Calculated results with some random noise added

monoclinic HfO2, Li interstitial directly beside the Sc-on-Hf substitution by approximate HSE06 (remark: some electrons of Sc_Hf–Li_i(-1) may be the host's own) → transition level below conduction band (0/-1) 0.15 eV
MgO [Fm-3m], V_Mg vacancy beside a B_Mg substitution by approximate HSE06 → energy of the +2/+1 transition below the conduction band bottom 6.05 eV
bixbyite Y2O3, N in place of one O atom beside a Ge_Y substitution by approximate HSE06 (remark: some electrons of Ge_Y–N_O(-3) may be the host's own) → -2/-3 level below the conduction band minimum 0.06 eV